Zr2Mo3Si4 (P21/c) / ML-DFT (r2SCAN) / plasma frequency 2.95 eV
P42/mnm MgTa2O6(100) on Pa-3 RuTe2(100) / ML-r²SCAN+rVV10 with HSE06 band edges / valence offset (film less substrate) -2.72 eV
Ga dissolved in Au at 700 K / ML-DFT (r2SCAN) / free energy of segregation to grain boundaries -0.29 eV
GaMo9N8 (F222) / ML-DFT (r2SCAN) / resistivity at 300 K 61 μΩ cm
BiCoO3(001) slab (Pnma), from the bulk band edges / ML-hybrid DFT (HSE06) / ionization potential 5.98 eV
Ni5CuSb3 (P63/mcm), Cu–Sb exchange defect, charge: 0 / ML-DFT (r2SCAN) / energy to exchange two nearby atoms 1.29 eV
BaSr4Po2Te3 (P63/m) / ML-DFT (r2SCAN) / mean electron mass 0.45 electron masses
Rh, carbon dissolved at low concentration / ML-DFT (r2SCAN) / heat of solution from its element 1.94 eV
Bi2Te2S (P63mc), V_{Te} / ML-DD-RSH-CAM (remark: further charges may be stable) / transition level above valence band (0/-1) 0.80 eV
MgAl2GeN4 (I-42m), (102) surface / ML-DFT (r2SCAN) / ionization potential 5.18 eV
CaVO3F2 (Pmn21) / ML-hybrid DFT (HSE06) / electronic permittivity 2.93
Pd5Cu2Ge(100) slab (Pbam) / ML-RPBE / adsorption energy of C by RPBE 2.85 eV